crystal, symmetry, system, method, remark, result
BL Nb2Se3, -, -, ML-r2SCAN+rVV10, this method failed a lab check, work of separation W_sep 0.373 J/m2
monoclinic Ag2MgO4Sn, No. 12, -, ML-r²SCAN, -, total (electronic + ionic) dielectric constant 8.8
interface between IrGa and SiGe(001), -, -, ML-r2SCAN with HSE06 band edges, this method failed a lab check, n-type SBH 0.79 eV
rhombohedral CuF6Sc3(11-20), No. 148, -, ML-r2SCAN+U+rVV10, -, ionization potential (IP) 3.76 eV
In0.1875Al0.8125As/InP on GaAs(110), -, -, ML-HSE06 + spin-orbit coupling, this method failed a lab check, CBO (InP − In0.1875Al0.8125As) -0.25 eV
monolayer PtSe2 on PdBi2, -, -, ML-r2SCAN+rVV10, -, unrelaxed work of adhesion 0.43 J/m2
amorphous Ga28Ge41S9Se22, -, -, ML-r2SCAN+D3, a learned potential made the glass, predicted bandgap without tail states 1.54 eV
C30H18N6O4S12, P-1, (010) surface, ML-r2SCAN+rVV10, -, ionization potential (IP) 4.86 eV